Learned estimates of DFT results (not calculations)

cubic ordered Mg0.25Cd0.75Te (P-43m), substitutional indium impurity at the cadmium site (In_Cd) by ML-DD-RSH-CAM (remark: further charges may be stable) → (+1/0) charge transition level above the VBM 2.3 eV
Ga0.875In0.125N–GaAs heterointerface on GaN(0001) by ML-HSE06 + SOC (remark: this method failed a lab check) → valence-band edge of the first layer above that of the second layer -0.7 eV
solid solution of selenium in iridium at a temperature of 500 K by ML-r²SCAN → grain boundary segregation free energy -1.4 eV
monoclinic iron metagermanate (FeGeO3) (C2/c) by ML-r²SCAN+U and HSE06 → static k value 9
cubic CdRhTb4 (F-43m) by ML-HSE (remark: 4f levels left out) → predicted band gap Eg 0.0 eV
LiSi2F9 (P1) by ML-r²SCAN → ε_elec from r2SCAN 1.9
Ta5N6 (0001)/HfO2 (011) [Pbca] contact by ML-r²SCAN+rVV10 with HSE06 band edges (remark: this method failed a lab check) → barrier height ΦBn 1.3 eV
AlB2-type YSi2 (10-10)/AgInTe2 (110) contact by ML-r²SCAN+rVV10 with HSE06 band edges (remark: this method failed a lab check) → barrier height ΦBn 0.1 eV
a-Se-As-Sb-S (22 at.% As, 18 at.% Sb and 13 at.% S, balance Se) by ML-HSE (remark: a learned potential made the glass) → predicted Eg excluding tail states 2.1 eV
tetragonal Cu4BaSi3 (P4/mmm), (221) surface plane by ML-r²SCAN → work function Φ 3.4 eV
monoclinic Al2P2Se3S5 (P2) by ML-HSE06+D3 → E_f -0.6 eV per atom
tetragonal Ga3CuSr (I4mm) by ML-GGA-PBEsol → bulk resistivity at room temperature 12 μΩ cm
interface between a-Si0.8La0.2O1.16N0.5 and InGaAs2 by ML-r²SCAN with hybrid band edges (remark: a learned potential made the glass; this method failed a lab check) → CBO (insulator relative to the semiconductor) 3.6 eV
IrBr4 (C2/m), (10-1) surface by ML-r²SCAN+rVV10 → surface formation energy 0.2 J m-2
rhombohedral sodium yttrium sulfide (NaYS2) (R-3m) by ML-r²SCAN → hole effective mass 1.0 m₀
LaSc0.5Lu0.5O3/SrZr0.5Sn0.5O3 on BaZr0.75Sn0.25O3(001) by an ML model of a dielectric-dependent hybrid + SOC (remark: this method failed a lab check) → conduction-band edge of the second layer above that of the first layer -0.6 eV
monoclinic BaGe7N10 (Pc), nitrogen vacancy (V_N) by ML-HSE (remark: further charges may be stable) → (0/-1) charge transition level above the VBM 2.5 eV
monoclinic Mo3Cu2Er2Cl2O14 (C2/m) by ML-HSE (remark: 4f levels left out) → predicted band gap Eg 2.1 eV
rhodium (Rh), dilute Zn dopant by ML-r²SCAN → E_sol relative to the pure solute element -0.6 eV
Al0.75In0.25P–Ga0.9375Al0.0625As heterointerface on GaAs(110) by ML-HSE06 + SOC (remark: this method failed a lab check) → valence-band edge of the first layer above that of the second layer -0.8 eV
Ba3SrZn2W2O12 (R3m), K on Ba's site, in the growth that favours it most by ML-r²SCAN with HSE06 band edges (remark: further charges may be stable) → energy of defect formation with the Fermi level at the gap centre 0.2 eV
MgSe0.125S0.875–ZnSe0.625S0.375 heterointerface on ZnSe(001) by ML-HSE06 + SOC (remark: this method failed a lab check) → conduction-band edge of the second layer above that of the first layer -0.5 eV
Ga3Be on amorphous HfO2 by ML-r²SCAN (remark: a learned potential made the glass) → unrelaxed W_sep 1.6 J m-2
orthorhombic GaCdAgTe3 (C222_1) by ML-r²SCAN and r²SCAN+rVV10 → static k value 12